Surrogate-model predictions for materials that may not exist (not calculations)

Calculations on I41/amd Mo2N(100) on R3m InSe(0001) with ML-r²SCAN+rVV10 with HSE06 band edges (remark: this method failed a lab check) yield a Schottky barrier to the conduction band of 0.2 eV. With ML-r²SCAN+rVV10 with HSE06 band edges, we obtain for F4̄3m GaSb(111)A covered by P2₁3 CoSi(100), lattice match 2 (remark: this method failed a lab check) a Schottky barrier to the conduction band of 0.6 eV. Calculations on Pm3̄m CsCl(110) covered by P6/mmm TiB₂(101̄2) with ML-r²SCAN+rVV10 with HSE06 band edges (remark: this method failed a lab check) yield a Schottky barrier to the conduction band of 1.7 eV. Calculations on Pm-3m MgPd(110) on I-42d CdSiAs2(101) with ML-r²SCAN+rVV10 with HSE06 band edges (remark: this method failed a lab check) yield a Schottky barrier to the conduction band of 0.8 eV.